Ag3Hg(PO4)Se in P2_13, No. 198 / ML-r²SCAN / predicted minimum direct band gap 1.01 eV
BaSrTe2 in P4/mmm, No. 123 / ML-r2SCAN+rVV10 / predicted minimum direct band gap 2.02 eV
Al2CrTi2O8 in Pc, No. 7 / ML-r2SCAN+U / predicted minimum direct band gap 0.81 eV
LaAl7Te7SeBr8 in P-3m1 / ML-HSE06+D3 / predicted minimum direct band gap 2.87 eV